Source of all values: a machine-learned model estimating the named method's output, not calculations or measurements. Some random noise has been added.

Modelling the Pt_Ge–Zr_Si complex in zinc-blende Si0.5Ge0.5 (F-43m, chemically ordered alloy) with estimated HSE06 hybrid DFT, one finds that the pair binding energy for neutral defects (positive = bound) is about 1.19 eV.
The entry for the interface between Rh(001) and corundum-type Ga$_{2}$O$_{3}$(11$\bar{2}$0) containing C impurities at 1.4e15 cm⁻² (remark: not checked against measurements) records the estimated r2SCAN meta-GGA relaxed separation energy per unit area as 0.8 J/m².
Within estimated HSE06 hybrid DFT, the binding energy (positive if they attract) (between neutral defects) for a vanadium interstitial next to substitutional Mg on the Y site in C-type Y2O3 comes to 5.4 eV.
For a system consisting of Re(0001) on PdSi(011) with a sheet density of 8.9e14 O atoms per cm² trapped beneath the film (remark: this method has passed no lab check, and failed one on pairs that react), the estimated r²SCAN+rVV10 work of separation is about 1.1 J/m².
Applied to the complex formed by an indium substitutional on aluminum and a chromium interstitial defect in zinc-blende aluminum arsenide, estimated HSE06 hybrid DFT gives the E_bind for neutral defects (energy released on pairing) as 0.5 eV.
Checked the estimated r2SCAN meta-GGA interfacial work of separation for the Ni(111)/SnO$_{2}$(110) interface with O at a coverage of 1/2 ML (remark: not checked against measurements) and got 0.4 J/m².
Within the estimated HSE06 hybrid DFT approximation, the E_bind (neutral defects, > 0 is attractive) for Cr on Ti's site next to Nb on Ti's site in rutile TiO2 (P42/mnm) takes the value about 2.3 eV.
The entry for V_{Ge}-Cd_{Ge} in zinc-blende SiGe (ordered alloy phase) records the estimated HSE06 hybrid DFT association energy (positive = bound) for neutral defects as 1.9 eV.
Using estimated r2SCAN meta-GGA, we find that the solute segregation energy (energy with the dopant at its preferred interface site less that with it in the semiconductor) for Pt at an interstitial site at the plane of contact between TiSi$_{2}$ (C54) and Ge(100) (remark: an idealized interface) is -3.2 eV.
Estimated binding energy (separated minus paired, all defects neutral) for a complex of Br on the S sublattice and the C-on-S substitution at nearest-neighbour separation in monolayer WS$_{2}$ (estimated HSE06 hybrid DFT): 2.7 eV.
For a system consisting of W(110) in contact with TiC(001) across an interface containing 7.1 atoms of C per square nanometre (remark: this method has passed no lab check, and failed one on pairs that react), the estimated r²SCAN+rVV10 work of adhesion (energy per area to part the interface into relaxed surfaces, leaving the impurity where the energy is lower) is about 3.46 J/m².
For interstitial Cu next to interstitial Ru in diamond-cubic Ge (Fd-3m), the binding energy (positive if they attract) (between neutral defects) expected from estimated HSE06 hybrid DFT is about 0.8 eV.
In the case of Au(001) on Y$_{2}$SiO$_{5}$($\bar{1}$11) with Cr impurities at 1.3e15 cm⁻² where the two meet (remark: not checked against measurements), the relaxed work of adhesion from estimated r2SCAN meta-GGA is 1.11 J/m².
Estimated dopant segregation energy (best interface site relative to the semiconductor interior, negative if the interface is preferred) for Zr at an interstitial site at the boundary between Si(110) and a film of CaGe (CrB type) (remark: an idealized interface) (estimated r2SCAN meta-GGA): -1.4 eV.
